Formula	Symmetry	System	Method	Remark	Result
crystalline Ti3HfN4 electrode on amorphous Al2O3	-	-	ML-DFT-r2SCAN	a learned potential made the glass	unrelaxed work of separation 1.37 J/m²
Zn0.6875Mg0.3125S/Ge on GaAs(001)	-	-	ML-HSE06 with spin–orbit coupling	this method failed a lab check	electron barrier from the first layer into the second -0.19 eV
Ga3Pd electrode on amorphous Al2O3	-	-	ML-DFT-r2SCAN	a learned potential made the glass; this method failed a lab check	effective work function 3.93 eV
MgNa4P14	C2/c, monoclinic	-	ML-DFT-r2SCAN	-	formation energy -0.37 eV per atom
Si3Y2Zn	Fddd, orthorhombic	(131) surface	ML-DFT-r2SCAN	-	surface energy 1.03 J/m²
interface between amorphous Al0.6Ta0.4O1.9 and WS2 monolayer	-	-	ML-r2SCAN with hybrid band edges	a learned potential made the glass; this method failed a lab check	electron barrier 1.29 eV
CeO3Sr	R-3c, rhombohedral	-	ML-DFT-r2SCAN	-	formation energy -3.42 eV per atom
AgCsSe3U	Cmcm, orthorhombic	(010) surface	ML-r2SCAN+rVV10	-	ionization energy 2.15 eV